These calculated values have been blurred a little, so none is exact

| crystal | space group | system | method | remark | result |
|---|---|---|---|---|---|
| 4H-SiC | - | complex of sulfur replacing a carbon atom and an extra, interstitial hydrogen atom | approximate HSE06 | S_C–H_i(+3) is lower with its parts further apart | binding energy (positive if they attract) (S_C(+2) + H_i(+1) → S_C–H_i(+3)) -0.36 eV |
| Hf0.5Zr0.5O2 in hafnia's polar orthorhombic form, with Hf and Zr in alternate (001) planes | - | substitutional Y on the Hf sublattice beside C on the O site | approximate HSE06 | - | -2/-3 charge-state transition energy above the VBM 3.68 eV |
| α-quartz SiO2 | - | F_O-N_O pair | approximate HSE06 | F_O–N_O(0) has rearranged away from the named sites; the host may rearrange around F_O(0) | charge-neutral pair binding energy 4.84 eV |
| monoclinic HfO2 | - | Sn on Hf's site next to Y on Hf's site | approximate HSE06 | - | complex binding energy, Sn_Hf(0) + Y_Hf(-1) → Sn_Hf–Y_Hf(-1) 0.03 eV |
| diamond cubic Si | Fd-3m | complex of Pt replacing a Si atom and a Na atom at an interstitial site | approximate HSE06 | - | binding energy (positive if they attract) (Pt_Si(-1) + Na_i(+1) + e⁻ → Pt_Si–Na_i(-1)) 0.61 eV |
| baddeleyite (ZrO2) | - | La_Zr-Sc_Zr pair | approximate HSE06 | the host may rearrange around La_Zr–Sc_Zr(0) | binding energy of the neutral pair 1.26 eV |
| α-Al2O3 | - | empty O lattice site next to substitutional Y on the Al site | approximate HSE06 | a lower state of Y_Al–v_O(+3) may be missing | pair binding energy (Y_Al(+1) + v_O(+2) → Y_Al–v_O(+3)) 0.6 eV |
| AlN | P63mc | Au interstitial [-1], wurtzite | approximate r2SCAN | - | rate-limiting migration barrier (within the (0 0 1) plane) 0.43 eV |